{"formula": "AgMg₅(010) surface", "sg": "Cm", "xc": "ML-r2SCAN", "adsorption energy of H2O by r2SCAN [eV]": -0.74}